Estimates, from a fitted model

For each compound: ML-estimated band gap [eV]; ML-estimated thermal conductivity [W/m·K]; ML-estimated formation enthalpy [eV/atom]; ML-estimated atomic volume [Å³]; ML-estimated indentation hardness [GPa]
GaSe0.36Te0.64 is 1.61 6.4 -0.64 28 0.96
CuP2Pb3S10 is 1.78 0.77 -0.43 23 1.52
RbHgSbS3 is 2.20 0.52 -0.61 28 0.76
CsTlCl4 is 3.45 0.60 -1.4 33 0.464
AgInSiS4 is 2.89 0.84 -0.69 23 2.77
CsSiLa3O7 is 5.40 1.45 -3.5 16.6 7.0
RbIn(SnSe3)2 is 1.82 0.70 -0.68 31 1.41
Pb2IrTaO6 is 1.68 2.09 -1.8 13.1 6.2
Rb0.15Cs0.85Pb2Br5 is 3.58 0.303 -1.3 34 0.347
Cd0.86Fe0.14Se is 1.77 2.04 -0.65 27 1.11
Hf0.06Ti0.94Se2 is 0.07 3.39 -1.2 22 1.39
Te0.5S0.5 is 1.38 1.91 0.00 28 1.03
Bi2Te2O is 0.34 0.83 -0.51 28 1.17
Rb0.25Na0.75YS2 is 3.91 2.98 -2.1 24 2.30
Ba2Ta2O7 (Imma, orthorhombic) is 4.07 1.71 -3.3 14.6 8.1
Sc0.5Al0.5N is 3.69 14.5 -1.8 11.1 16.9
CoO0.99S0.01 is 2.93 10.1 -1.3 9.6 5.4
Tm3Tb5O12 (Pmna, orthorhombic) is 4.79 4.15 -3.9 14.7 7.9
Ba4BiAgSe6 is 1.34 0.51 -1.6 31 1.64
In11.42Bi14.58S38 is 1.40 0.81 -0.50 24 1.46
Mg0.29Mn0.71SiN2 (Pna2_1, orthorhombic) is 3.64 8.4 -1.1 10.8 14.9
CeO2P0.0021As0.0021 is 3.28 11.2 -3.8 13.3 8.6
KBPbO3 is 3.47 1.56 -2.0 16.5 2.99
Cs0.75Rb0.25F is 9.64 0.69 -2.9 26 0.471
Ge0.96In0.04Te (Fm-3m, cubic) is 0.60 2.13 -0.18 27 0.97
InP0.9Sb0.1 is 1.12 14.0 -0.32 26 4.51
GaSbS0.03 is 0.68 15.3 -0.22 28 4.26
BaGeTe2 is 0.92 0.79 -1.0 35 1.60
Ba5Mn4Sb8Se21 is 1.18 0.72 -0.9 29 1.13
Mg0.01Hg0.99YAgSe3 is 1.56 0.54 -1.0 25 1.29
Sn0.9B2.1Si (Pnma, orthorhombic) is 1.10 26.4 0.00 13.7 12.0
Ca2PdCO6 is 2.12 3.15 -2.1 11.9 5.7